Approximate values from a learned model for known or invented materials (not simulated directly)

crystal & space group & method & refractive index at 589 nm \\
\hline
tetragonal V$_{2}$YEuO$_{8}$ & No. 119 & ML-r2SCAN shifted to the HSE06 gap & 1.99 \\